Values estimated by a neural network for materials that may not exist.

formula & functional & remark & hole barrier from the first layer into the second [eV] \\
\hline
Si$_{0.71875}$Ge$_{0.28125}$/ZnS$_{0.3125}$Se$_{0.6875}$ heterojunction, pseudomorphic on Si$_{0.75}$Ge$_{0.25}$(110) & ML-HSE06 + SOC & this method failed a lab check & 1.03 \\
Al$_{0.875}$Ga$_{0.125}$As/Si$_{0.03125}$Ge$_{0.96875}$ heterojunction, pseudomorphic on AlAs(001) & ML-HSE06 + SOC & this method failed a lab check & -1.14 \\
In0.875Ga0.125As0.4375P0.5625/In0.5Al0.1875Ga0.3125As on InP(001) & ML-HSE06 + SOC & this method failed a lab check & -0.10 \\
In$_{0.125}$Ga$_{0.875}$P$_{0.75}$Sb$_{0.25}$/GaSb heterojunction, pseudomorphic on InAs(001) & ML-HSE06 + SOC & this method failed a lab check & -0.24 \\
Al0.5Ga0.5As0.3125P0.6875/In0.1875Al0.1875Ga0.625As on GaAs(001) & ML-HSE06 + SOC & this method failed a lab check & -0.46 \\
Al$_{0.8125}$Ga$_{0.1875}$As/Al$_{0.9375}$Ga$_{0.0625}$As$_{0.6875}$Sb$_{0.3125}$ heterojunction, pseudomorphic on GaAs(110) & ML-HSE06 + SOC & this method failed a lab check & -0.56 \\
In$_{0.375}$Ga$_{0.625}$As$_{0.8125}$Sb$_{0.1875}$/In$_{0.5}$Ga$_{0.5}$As$_{0.5625}$P$_{0.4375}$ heterojunction, pseudomorphic on GaSb(001) & ML-HSE06 + SOC & this method failed a lab check & 0.22 \\
In$_{0.3125}$Ga$_{0.6875}$As/Al$_{0.875}$Ga$_{0.125}$As$_{0.75}$P$_{0.25}$ heterojunction, pseudomorphic on Al$_{0.6875}$Ga$_{0.3125}$P(001) & ML-HSE06 + SOC & this method failed a lab check & 0.81 \\
AlAs$_{0.0625}$Sb$_{0.9375}$/In$_{0.25}$Al$_{0.5625}$Ga$_{0.1875}$As$_{0.5}$Sb$_{0.5}$ heterojunction, pseudomorphic on InP(001) & ML-HSE06 + SOC & this method failed a lab check & 0.17 \\
MgS$_{0.375}$Se$_{0.625}$/In$_{0.6875}$Al$_{0.1875}$Ga$_{0.125}$P heterojunction, pseudomorphic on InP(001) & ML-HSE06 + SOC & this method failed a lab check & -1.47 \\
InAs/Al$_{0.75}$Ga$_{0.25}$Sb heterojunction, pseudomorphic on AlAs$_{0.5}$Sb$_{0.5}$(001) & ML-HSE06 + SOC & this method failed a lab check & -0.41 \\
Ge$_{0.90625}$Sn$_{0.09375}$/In$_{0.25}$Al$_{0.75}$As$_{0.75}$P$_{0.25}$ heterojunction, pseudomorphic on Si$_{0.5}$Ge$_{0.5}$(001) & ML-HSE06 + SOC & this method failed a lab check & 1.26 \\
Al0.125Ga0.875As0.8125P0.1875/GaP on GaAs(001) & ML-HSE06 + SOC & this method failed a lab check & 0.15 \\
Al0.125Ga0.875As/MgS on GaAs(001) & ML-HSE06 + SOC & this method failed a lab check & 2.48 \\
AlAs$_{0.6875}$P$_{0.3125}$/AlAs$_{0.5}$P$_{0.5}$ heterojunction, pseudomorphic on InAs(001) & ML-HSE06 + SOC & this method failed a lab check & 0.05 \\
Zn$_{0.8125}$Mg$_{0.1875}$S$_{0.0625}$Se$_{0.9375}$/AlAs$_{0.6875}$Sb$_{0.3125}$ heterojunction, pseudomorphic on GaAs(110) & ML-HSE06 + SOC & this method failed a lab check & -1.36 \\
Zn$_{0.625}$Mg$_{0.375}$Se$_{0.3125}$Te$_{0.6875}$/In$_{0.9375}$Ga$_{0.0625}$As heterojunction, pseudomorphic on InAs(001) & ML-HSE06 + SOC & this method failed a lab check & -0.47 \\
Zn$_{0.6875}$Cd$_{0.3125}$Se/In$_{0.125}$Al$_{0.875}$P heterojunction, pseudomorphic on Zn$_{0.875}$Cd$_{0.125}$Se(001) & ML-HSE06 + SOC & this method failed a lab check & -0.08 \\
Al$_{0.5625}$Ga$_{0.4375}$Sb/In$_{0.125}$Al$_{0.1875}$Ga$_{0.6875}$Sb heterojunction, pseudomorphic on InAs(001) & ML-HSE06 + SOC & this method failed a lab check & -0.21 \\
In0.5Ga0.5As/In0.8125Al0.1875P on GaAs(001) & ML-HSE06 + SOC & this method failed a lab check & 0.64 \\
Ge$_{0.875}$Sn$_{0.125}$/In$_{0.75}$Al$_{0.25}$P heterojunction, pseudomorphic on InP(001) & ML-HSE06 + SOC & this method failed a lab check & 1.10 \\
InAs/In$_{0.0625}$Al$_{0.9375}$As$_{0.125}$Sb$_{0.875}$ heterojunction, pseudomorphic on InAs$_{0.375}$Sb$_{0.625}$(001) & ML-HSE06 + SOC & this method failed a lab check & -0.05 \\
In$_{0.8125}$Ga$_{0.1875}$As/In$_{0.625}$Ga$_{0.375}$As$_{0.5625}$P$_{0.4375}$ heterojunction, pseudomorphic on InP(001) & ML-HSE06 + SOC & this method failed a lab check & 0.23 \\
In$_{0.125}$Ga$_{0.875}$As/Al$_{0.5}$Ga$_{0.5}$Sb heterojunction, pseudomorphic on InP(001) & ML-HSE06 + SOC & this method failed a lab check & -0.50 \\
AlAs$_{0.4375}$Sb$_{0.5625}$/Hg$_{0.1875}$Cd$_{0.3125}$Mg$_{0.5}$S$_{0.3125}$Se$_{0.6875}$ heterojunction, pseudomorphic on GaSb(001) & ML-HSE06 + SOC & this method failed a lab check & 1.27 \\
AlAs/In$_{0.9375}$Ga$_{0.0625}$P heterojunction, pseudomorphic on Ge(001) & ML-HSE06 + SOC & this method failed a lab check & -0.21 \\
Zn0.4375Mg0.5625S/GaP on GaAs(001) & ML-HSE06 + SOC & this method failed a lab check & -1.68 \\
CdS$_{0.8125}$Te$_{0.1875}$/In$_{0.6875}$Al$_{0.3125}$As heterojunction, pseudomorphic on In$_{0.5625}$Al$_{0.4375}$As(001) & ML-HSE06 + SOC & this method failed a lab check & -0.67 \\
In$_{0.3125}$Al$_{0.6875}$P/AlAs heterojunction, pseudomorphic on AlAs$_{0.4375}$P$_{0.5625}$(001) & ML-HSE06 + SOC & this method failed a lab check & -0.36 \\
Hg0.1875Cd0.25Mg0.5625Te/Hg0.625Cd0.375S0.125Te0.875 on MgSe0.1875Te0.8125(110) & ML-HSE06 + SOC & this method failed a lab check & -0.50 \\
In$_{0.5}$Ga$_{0.5}$Sb/In$_{0.375}$Al$_{0.625}$As$_{0.375}$Sb$_{0.625}$ heterojunction, pseudomorphic on InP(001) & ML-HSE06 + SOC & this method failed a lab check & 0.64 \\
Zn$_{0.375}$Cd$_{0.625}$Se/Cd$_{0.375}$Mg$_{0.625}$S$_{0.3125}$Se$_{0.6875}$ heterojunction, pseudomorphic on Zn$_{0.25}$Cd$_{0.3125}$Mg$_{0.4375}$S$_{0.75}$Se$_{0.25}$(001) & ML-HSE06 + SOC & this method failed a lab check & 0.65 \\